Surrogate-model predictions for materials that may not exist (not simulated directly).

With ML-r2SCAN+rVV10, we obtain for La3GeP (Pmmn, no. 59) a formation energy per atom of -1.14 eV per atom. Calculations on BeCo6Ta6 (R-3m, no. 166) with ML-DFT-r2SCAN yield a K0 of 222 GPa. With ML-r2SCAN+rVV10, we obtain for C11H15Y5O3Se (P21, no. 4) a mh of 3.5 mₑ. Calculations on GaAs1−xPx (x = 0.5625)/GaAs1−xPx (x = 0.875), coherently strained to (001)-oriented AlP with ML-HSE06 + SOC (remark: this method failed a lab check) yield a valence band offset Ev(GaAs0.4375P0.5625) − Ev(GaAs0.125P0.875) of 0.23 eV. With ML-r2SCAN and HSE06, we obtain for CaMgTi3O8 (C2/c) a high-frequency dielectric constant of 3.98. Calculations on amorphous Zr47La34Al11Hf8 oxide with ML-DFT-r2SCAN (remark: a learned potential made the glass) yield a dielectric constant κ (static) of 22.6. With ML-DFT-r2SCAN, we obtain for CaMg5Ta2O2N6 (Pc) a static k value of 30.9. Calculations on the (103) surface of TiCrRuSi (I4/mmm) with ML-RPBE yield an E_ads(H) from RPBE of -0.76 eV. With ML-DFT-r2SCAN, we obtain for amorphous Si17Sb83 (remark: a learned potential made the glass) a dielectric constant κ (static) of 28.0. With ML-DFT-r2SCAN, we obtain for CoMn glass (atomic ratio Co:Mn = 92:8) (remark: a learned potential made the glass; the modulus is about 15% above a fully relaxed glass's) an E-modulus of 158 GPa. Calculations on Ag3Cu9Sc3LaSe12 (P213, no. 198) with ML-DFT-r2SCAN yield a mh of 2.00 mₑ. With ML-DFT-r2SCAN, we obtain for Pt10Ti2Sr (Cmcm, no. 63) a ħω_p of 3.00 eV. Calculations on the point defect Mn_{Sn} in Sn3SrS4 (Pm, no. 6) (growth conditions giving the lowest defect formation energy) with ML-r2SCAN+rVV10 with HSE06 band edges (remark: further charges may be stable) yield a formation energy with the Fermi level at midgap of 0.53 eV. Calculations on LaAsTe(001) grown on InGaAs2(100) [zincblende (110)], coincidence cell 3 with ML-r2SCAN+rVV10 with HSE06 band edges yield a valence band offset Ev(LaAsTe) − Ev(InGaAs2) of 0.20 eV. With ML-r2SCAN+rVV10, we obtain for amorphous Ge–B–Ti–O–N (26.5 at.% Ge, 6.8 at.% B, 2.5 at.% Ti, 56.5 at.% O and 7.7 at.% N) (remark: a learned potential made the glass) a per-atom formation energy of -1.77 eV per atom. Calculations on Ac2HPO2 (Pbcm) with ML-DFT-r2SCAN yield an electron effective mass m* of 0.64 mₑ. Calculations on amorphous TaSbTeSe (atomic ratio Ta:Sb:Te:Se = 9:8:43:40) with ML-r2SCAN+D3 (remark: a learned potential made the glass) yield a ΔE_form of -0.12 eV per atom. Calculations on Sn4SbPTe4 (C2/m, no. 12) with ML-DFT-r2SCAN yield a shear modulus of elasticity of 27.7 GPa. Calculations on Cr2SrSe2S2 (Aem2, no. 39) with ML-DFT-r2SCAN yield an electron effective mass m* of 0.92 mₑ. Calculations on AgFe3Sc12Mg2(211) surface (Immm, no. 71) with ML-DFT-r2SCAN yield an E_vac − EF of 3.25 eV. Calculations on LaF3(0001) surface (P-3c1, no. 165) with ML-DFT-r2SCAN yield a surface energy per unit area of 0.59 J/m². Calculations on a HfC/AlN(0001) Schottky contact with ML-r2SCAN with HSE06 band edges (remark: this method failed a lab check) yield a Schottky barrier height for electrons of 3.22 eV. With ML-r2SCAN+rVV10, we obtain for ThPdS3(001) surface (C2/m, no. 12) a valence band maximum below the vacuum level of 5.93 eV. With ML-r2SCAN+rVV10, we obtain for Tl7VSn4Br24 (Imm2) an electron effective mass m* of 3.9 mₑ. With ML-DFT-r2SCAN, we obtain for amorphous Si58Al39Sc3 oxide (remark: a learned potential made the glass) a predicted electronic band gap taking tail states into account of 4.52 eV. With ML-r2SCAN+rVV10, we obtain for double-layer AlTe (remark: this method failed a lab check) an energy per unit area required to separate the layers of 0.215 J/m². Calculations on IrCdO3 (Pnma, no. 62) with ML-DFT-r2SCAN yield a predicted bandgap of 0.00 eV. Calculations on the point defect Al_{Si} in MgAg2SiSe3S (Cm, no. 8) with ML-r2SCAN with HSE06 band edges (remark: further charges may be stable) yield a (0/-) level relative to the valence band maximum of 0.16 eV. With ML-r2SCAN with hybrid band edges, we obtain for amorphous Ge0.8Si0.2O1.22N0.52 on SiGe (remark: a learned potential made the glass; this method failed a lab check) a conduction band offset (Ge0.8Si0.2O1.22N0.52 minus SiGe) of 0.98 eV. With ML-DD-RSH-CAM, we obtain for La on Ba's site in BaCu2O2 (I41/amd) (remark: further charges may be stable) a (+/0) level relative to the valence band maximum of 3.41 eV. With ML-r2SCAN+rVV10 with HSE06 band edges, we obtain for a Pd(110) contact on CaZrO3(010), coincidence cell 2 (remark: this method failed a lab check) a Schottky barrier height for electrons of 2.80 eV. Calculations on ZnSb2GeAs4 (I-4) with ML-DFT-r2SCAN yield a K0 of 50.2 GPa.